Surrogate-model predictions

Within ML-r2SCAN+rVV10, Fm-3m Ir2P(111) on I4/mcm Ta2Si(112) is found to have an ideal work of separation of 4.4 J/m².